Surrogate-model predictions

We ran ML-HSE06 on interstitial Cl next to interstitial H in 4H-SiC (P63mc) (remark: shallow levels aren't counted) and found that its ε(+2/0) above the valence band maximum is 1.17 eV.
We ran ML-predicted HSE06 on Re on Ga's site next to interstitial Li in wurtzite GaN (P63mc) (remark: shallow levels aren't counted) and found that its +1/0 charge-state transition energy above the VBM is 2.42 eV.
We ran ML-HSE06 on an extra Na atom between lattice sites with Sr occupying one Si site as its nearest neighbour in α-quartz SiO2 (remark: shallow levels aren't counted) and found that its thermodynamic +2/+1 level above the valence band is 0.38 eV.
When one Ni atom in an interstitial position paired with K substituting for Ge at nearest-neighbour distance in tetragonal GeO2 is calculated with surrogate HSE06 (remark: shallow levels aren't counted), the energy of the +2/+1 transition above the valence band top is 0.18 eV.
We ran ML-estimated HSE06 on the nearest-neighbour configuration of one Sn atom in place of a host Al atom and the Ti-on-Al substitution in alpha-Al2O3 (R-3c) (remark: shallow levels aren't counted) and found that its ε(+2/+1) above the valence band maximum is 3.58 eV.
We ran ML-predicted HSE06 on the Ag_Zn substitutional defect in the first coordination shell of the Zn monovacancy in wurtzite ZnO (P63mc) (remark: shallow levels aren't counted) and found that its transition level above valence band (0/-1) is 0.87 eV.
When substitutional C on the Be sublattice paired with Fe substituting for Be in wurtzite BeO is calculated with surrogate HSE06 (remark: shallow levels aren't counted), the energy of the -2/-3 transition above the valence band top is 8.02 eV.
We ran ML-estimated HSE06 on one Al atom in an interstitial position and the Fe_Al substitutional defect on neighbouring sites in rhombohedral LaAlO3 (R-3c) (remark: shallow levels aren't counted) and found that its transition level for +4/+3 relative to the VBM is 0.34 eV.
We ran ML-predicted HSE06 on a Fe_i interstitial beside Mo in place of one La atom in hexagonal La2O3 (remark: shallow levels aren't counted) and found that its transition level above valence band (0/-1) is 4.18 eV.
When the 1NN complex of Nb on the Mo sublattice with the Y-on-Mo substitution in 2H-MoS2 (P63/mmc) is calculated with surrogate HSE06 (remark: shallow levels aren't counted), the -1/-2 thermodynamic level (from VBM) is 0.41 eV.
We ran estimated HSE06 on a single F interstitial immediately neighbouring Ba on the Zr sublattice in monoclinic ZrO2 (remark: shallow levels aren't counted) and found that its location of ε(-1/-3) above the valence band edge is 2.28 eV.
When the nearest-neighbour configuration of substitutional Pt on the Si site and a vacancy left by a missing Si atom in zinc-blende SiGe (an ordered alloy) is calculated with estimated HSE06 (remark: shallow levels aren't counted), the thermodynamic charge transition level (+1/0) from the valence band is 0.13 eV.
We ran ML-estimated HSE06 on the Be_Ga substitutional defect next to a single Mg atom replacing Zn in crystalline InGaZnO4, with Ga and Zn ordered in rows (remark: shallow levels aren't counted) and found that its 0/-1 ionization level above the VBM is 0.76 eV.
When interstitial Cr next to interstitial Si in diamond cubic Si is calculated with ML-HSE06 (remark: shallow levels aren't counted), the transition level above valence band (+1/0) is 0.42 eV.
We ran ML-predicted HSE06 on a complex of Ga on the Zr sublattice and a single Cd atom replacing Zr at nearest-neighbour separation in zircon, ZrSiO4 (remark: shallow levels aren't counted) and found that its transition level above valence band (+1/0) is 0.3 eV.
When Ba on Ti's site next to N on O's site in rutile (TiO2) is calculated with ML-predicted HSE06 (remark: shallow levels aren't counted), the +3/+2 charge-state transition energy above the VBM is 1.67 eV.
We ran ML-estimated HSE06 on Si at a site normally held by N immediately neighbouring interstitial Li in beta-Si3N4 (P63/m) (remark: shallow levels aren't counted) and found that its E(+2/0) − E_VBM is 2.4 eV.
We ran estimated HSE06 on a nearest-neighbor pair of a lithium interstitial and phosphorus on the oxygen site in monoclinic HfO2 (remark: shallow levels aren't counted) and found that its energy of the +2/0 transition above the valence band top is 2.26 eV.
When the nearest-neighbour pair of Ag on the Sn sublattice and the La_Sn substitutional defect in tetragonal rutile SnO2 is calculated with ML-HSE06 (remark: shallow levels aren't counted), the energy of the +1/0 transition above the valence band top is 0.42 eV.
We ran estimated HSE06 on a complex of the Co_i defect and Ta substituting for Al at nearest-neighbour separation in w-AlN (remark: shallow levels aren't counted) and found that its transition level for +2/+1 relative to the VBM is 3.4 eV.
When Sn on the W site next to a Ta_W substitution in bulk 2H-WSe2 is calculated with surrogate HSE06 (remark: shallow levels aren't counted), the location of ε(-1/-2) above the valence band edge is 0.74 eV.
We ran ML-predicted HSE06 on a nearest-neighbor pair of a vacant hafnium site and selenium at an oxygen site in HfZrO4 (Pc) (an ordered alloy) (remark: shallow levels aren't counted) and found that its (+4/+2) level measured from the valence band maximum is 1.63 eV.
We ran surrogate HSE06 on the Sb_In-Zn_In pair in zinc-blende InP (F-43m) (remark: shallow levels aren't counted) and found that its +1/0 level, VBM-referenced is 1.1 eV.
We ran surrogate HSE06 on La on Ga's site next to Se on O's site in monoclinic Ga2O3 (remark: shallow levels aren't counted) and found that its +4/+2 ionization level above the VBM is 0.8 eV.